RhSi/c-BN (001) stack
functional: ML-r2SCAN with HSE06 band edges
remark: this method failed a lab check
n-type SBH: 3.16 eV

PtCoO$_2$/InGaAs$_2$ (110) stack
functional: ML-r2SCAN with HSE06 band edges
remark: this method failed a lab check
n-type SBH: -0.07 eV

WIr3 on F-terminated diamond(001)
functional: ML-r2SCAN with HSE06 band edges
remark: this method failed a lab check
n-type SBH: 1.60 eV

VNi$_2$Ga/GaN (0001) stack
functional: ML-r2SCAN with HSE06 band edges
remark: this method failed a lab check
n-type SBH: 0.81 eV

Nb$_4$N$_5$/diamond (001) stack
functional: ML-r2SCAN with HSE06 band edges
remark: this method failed a lab check
n-type SBH: 4.26 eV

TaRu on Si(001)
functional: ML-r2SCAN with HSE06 band edges
remark: this method failed a lab check
n-type SBH: 0.55 eV

LuSi/F-terminated diamond (111) stack
functional: ML-r2SCAN with HSE06 band edges
remark: this method failed a lab check
n-type SBH: 0.54 eV

HfPt$_3$/AlN (0001) stack
functional: ML-r2SCAN with HSE06 band edges
remark: this method failed a lab check
n-type SBH: 3.03 eV

NbNi3 on InGaP2(110)
functional: ML-r2SCAN with HSE06 band edges
remark: this method failed a lab check
n-type SBH: 0.81 eV

VNi$_3$/AlGaN$_2$ (0001) stack
functional: ML-r2SCAN with HSE06 band edges
remark: this method failed a lab check
n-type SBH: 1.64 eV

Zr5Ge3 on H-terminated diamond(001)
functional: ML-r2SCAN with HSE06 band edges
remark: this method failed a lab check
n-type SBH: 4.71 eV

TiCu$_2$Al/Si (110) stack, with interfacial In
functional: ML-r2SCAN with HSE06 band edges
remark: this method failed a lab check
n-type SBH: 0.40 eV

Er$_5$Si$_3$/Si (001) stack
functional: ML-r2SCAN with HSE06 band edges
remark: this method failed a lab check; 4f levels left out
n-type SBH: 0.20 eV

HfGa$_3$/InAlP$_2$ (001) stack
functional: ML-r2SCAN with HSE06 band edges
remark: this method failed a lab check
n-type SBH: 1.03 eV

Hf$_2$Ga$_3$/Ge (110) stack
functional: ML-r2SCAN with HSE06 band edges
remark: this method failed a lab check
n-type SBH: 0.49 eV

Y$_2$Au/4H-SiC (0001) stack
functional: ML-r2SCAN with HSE06 band edges
remark: this method failed a lab check
n-type SBH: 1.21 eV

Mn$_5$Si$_3$/diamond (111) stack
functional: ML-r2SCAN with HSE06 band edges
remark: this method failed a lab check
n-type SBH: 4.18 eV

ZrGa/4H-SiC (0001) stack
functional: ML-r2SCAN with HSE06 band edges
remark: this method failed a lab check
n-type SBH: 1.07 eV

ZrGa$_2$/β-Ga$_2$O$_3$ (100) stack
functional: ML-r2SCAN with HSE06 band edges
remark: this method failed a lab check
n-type SBH: 0.09 eV

W$_2$B/c-BN (110) stack
functional: ML-r2SCAN with HSE06 band edges
remark: this method failed a lab check
n-type SBH: 2.98 eV

Be$_4$B/O-terminated diamond (001) stack
functional: ML-r2SCAN with HSE06 band edges
remark: this method failed a lab check
n-type SBH: 2.77 eV

Sc$_3$RuC$_4$/c-BN (110) stack
functional: ML-r2SCAN with HSE06 band edges
remark: this method failed a lab check
n-type SBH: 2.93 eV

NbRh$_3$/Si (001) stack, with interfacial Sc
functional: ML-r2SCAN with HSE06 band edges
remark: this method failed a lab check
n-type SBH: 0.55 eV

ScP/InAlAs$_2$ (001) stack
functional: ML-r2SCAN with HSE06 band edges
remark: this method failed a lab check
n-type SBH: 0.62 eV

ScSn$_2$/GaN (000$\bar{1}$) stack
functional: ML-r2SCAN with HSE06 band edges
remark: this method failed a lab check
n-type SBH: 0.44 eV

YIn$_3$/Ge (110) stack
functional: ML-r2SCAN with HSE06 band edges
remark: this method failed a lab check
n-type SBH: 0.50 eV

ScGa/SiGe (110) stack
functional: ML-r2SCAN with HSE06 band edges
remark: this method failed a lab check
n-type SBH: 0.51 eV

Ru/N-terminated diamond (001) stack
functional: ML-r2SCAN with HSE06 band edges
remark: this method failed a lab check
n-type SBH: 3.16 eV

Er5Si3 on β-Ga2O3(-201)
functional: ML-r2SCAN with HSE06 band edges
remark: this method failed a lab check; 4f levels left out
n-type SBH: -0.28 eV

Rh$_2$Si/GaN (0001) stack
functional: ML-r2SCAN with HSE06 band edges
remark: this method failed a lab check
n-type SBH: 1.22 eV

ScPd2Ga on diamond(111)
functional: ML-r2SCAN with HSE06 band edges
remark: this method failed a lab check
n-type SBH: 4.15 eV

LaGe/ZnSe (110) stack
functional: ML-r2SCAN with HSE06 band edges
remark: this method failed a lab check
n-type SBH: 0.43 eV